{"formula": "PdWO4", "sg": "Cmmm", "xc": "ML-r²SCAN, quasi-harmonic to first order", "mean linear thermal expansion coefficient at 300 K from r2SCAN [ppm/K]": 3.8}
{"formula": "xifengite (Fe5Si3)", "xc": "ML-r2SCAN meta-GGA", "average linear thermal expansion coefficient at 300 K [ppm/K]": 10.9}